Q: What does ML-r²SCAN give for ScZrLi4In2 (P-6m2)?
A: The Im ε_inter at ħω = 5 eV is 6.80.

Task: estimate the ML-r²SCAN result for Ti6In2Ge (Amm2).
Answer: Im ε_inter at ħω = 5 eV 8.7

Task: estimate the ML-r²SCAN result for cubic Sr5Al2In3Sn2Au3 (Im-3).
Answer: Im ε_inter at ħω = 5 eV 4.53

Task: estimate the ML-r²SCAN result for rhombohedral Hf2GeZn16 (R3m).
Answer: Im ε_inter at ħω = 5 eV 6.91